Surrogate-model predictions

[ML-hybrid DFT (HSE06)] zinc blende Si₀.₅Ge₀.₅, N at an interstitial site paired with a N dopant on a Ge site (Nᵢ–N_Ge), an ordered alloy: association energy (energy cost of separating the pair) for EF at midgap = 1.87 eV
[ML-estimated hybrid DFT (HSE06)] InGaZnO4 (space group P2/m), B on In's site next to Sc on In's site, an ordered alloy (remark: shallow levels aren't counted): E_CBM - E(+/2+) = 2.92 eV